Predictions of a model fitted to DFT for real and hypothetical materials:

- scandium (Cmcm), (110) surface plane: ML-BEEF-vdW, on RPBE's structures H adsorption energy (BEEF-vdW) -0.98 eV
- Sc3MnCu4 (P4/mmm), (001) surface plane: an ML model of the study of adsorption in HSE06+D4 (starting from r2SCAN's structures) adsorption energy ΔE_O calculated with HSE06+D4 -2.77 eV
- Ir3Ni2Si3 (P6_3/mcm), (10-12) surface plane: ML-RPBE RPBE ΔE_ads(*H) -0.50 eV
- Tl2ZrO3 (Pnma), (101) surface plane: ML-DFT-r2SCAN meta-GGA (r2SCAN) adsorption energy for *F 0.40 eV